Estimates, from a fitted model

# ML-estimated bulk modulus [GPa]; ML-estimated Hill shear modulus [GPa]; ML-estimated ΔH_f [eV atom⁻¹]
CeCoSi5: 120 74 -0.51
orthorhombic LaRhAl [Pnma, #62]: 87 29.1 -0.81
Rb0.96K0.04H: 10.5 7.8 -0.27
YReZn4: 113 56 -0.27
NbPrO4 [C2/m]: 134 49.5 -3.39
Gd4Zn3O10: 136 56 -2.99
Ru(IO3)3: 36.2 21.6 -0.43
LaMn0.9Ga0.1O3: 137 65 -2.97